# ML estimates

When Al₂CuNiRh₄ in No. 216 is calculated with ML-DFT (r2SCAN), the compression modulus is 215 GPa.

When a-Ta₀.₆Y₀.₄O₂.₁ on ML MoSe₂ is calculated with ML-r2SCAN with hybrid band edges (remark: a learned potential made the glass; this method failed a lab check), the conduction band offset of Ta₀.₆Y₀.₄O₂.₁ with respect to MoSe₂ is 1.49 eV.

When ordered K₀.₇₅Rb₀.₂₅AuCO₃ (111) in No. 73 is calculated with ML-r2SCAN+U, the IP is 4.89 eV.

We ran ML-hybrid DFT (HSE06) on lanthanum scandium borate (LaSc₃(BO₃)₄) in No. 155 and found that its static dielectric constant ε0 is 14.8.

We ran ML-DFT (r2SCAN) on copper containing dissolved oxygen at 700 kelvin and found that its grain-boundary segregation free energy ΔG_seg is -0.82 eV.

We ran ML-DFT (r2SCAN) on Na₂Tc₂Mo₇N₁₃ in No. 129 and found that its plasma frequency is 2.85 eV.

We ran ML-DFT (r2SCAN) on Ta3ZnC in Cmcm and found that its estimated Eg is 0.00 eV.

We ran ML-DFT (r2SCAN) on amorphous silicon titanium oxynitride (Si₀.₈₇Ti₀.₁₃O₁.₇₁₄N₀.₁₉) (remark: a learned potential made the glass) and found that its estimated band gap Eg including band-tail states is 2.57 eV.

We ran ML-r2SCAN+rVV10 on amorphous Sr₀.₅₇Ca₀.₄₃Ox (remark: a learned potential made the glass) and found that its gravimetric density is 3.79 g/cm^3.

We ran ML-hybrid DFT (HSE06) on the Cr_Zn defect in zinc thiogallate (ZnGa₂S₄) in No. 82 (remark: further charges may be stable) and found that its acceptor ionization energy (−1/0) is 2.62 eV.

When the (11-2) surface of RaHf(PO4)2 in C2/m (from the bulk band edges) is calculated with ML-DFT (r2SCAN), the IP is 7.81 eV.

When Rb₂AgIrCl₆ in No. 225 is calculated with ML-r2SCAN+rVV10, the electron band mass is 0.43 mₑ.